Rough figures, taken from calculations and perturbed at random.

With exchange and correlation described by approximate hybrid DFT (HSE06), the binding energy (positive if they attract) (between neutral defects) for Te on Sb's site next to a vacancy of Ga in zinc-blende GaSb (F-43m) is about 1.01 eV.
For the interface of Ge on Si0.25Ge0.75(001) (remark: the alloy is an ordered stand-in), we find the approximate hybrid DFT (HSE06) conduction band offset (Ge less Si0.25Ge0.75) to be about 0.15 eV.
With exchange and correlation described by approximate r2SCAN (VASP, relaxed), the segregation energy from the bulk for the S dopant occupying Si site 2 in plane 1 of an amorphous Ti0.33Si0.67 contact to Si (1 Ti and 4 Si nearest neighbors, sample 3) is -2.21 eV.
The approximate r2SCAN+rVV10 functional places the work of separation for the Hf3Ge(100)/La4Ti3O12(10-14) interface (remark: this method failed a lab check: work of separation) at about 2.25 J/m².
The approximate r2SCAN+rVV10 with HSE06 band edges functional places the conduction offset (film less substrate) for a SiO2(110) (I-42d)/CaCl2(010) heterostructure at -0.5 eV.
For a system consisting of Ge on Al's site next to interstitial H in α-Al2O3 (R-3c), the approximate PBE0 transition level above valence band (+2/0) is about 4.9 eV.
According to approximate hybrid DFT (HSE06), the migration barrier (in all three dimensions) for Cl hopping between interstitial positions in zinc-blende CdTe (charge state +1) equals about 0.2 eV.
Note on the Au host with Sr solute at T = 600 K: free energy of segregation to grain boundaries with approximate DFT (r2SCAN) is -1.19 eV.
Modelling the W host with Re solute at T = 400 K with approximate DFT (r2SCAN), one finds that the segregation energy at the deepest site is about -0.36 eV.
Applied to substitutional N on the Sb site at the InAs/GaSb(001) interface (0.66×10¹⁴ atoms/cm²), approximate DFT (r2SCAN) gives the segregation energy (from the interior of GaSb) as -0.36 eV.
Approximate r2SCAN (Ansatz, unrelaxed) predicts the shift of the electron barrier for As_Si in the film at the a-Ti0.50(Si,Ge)0.50/Si0.5Ge0.5 interface (sample 15, site 2, neighbors: 1 Ti, 2 Ge, 2 Si) to be -0.24 eV.
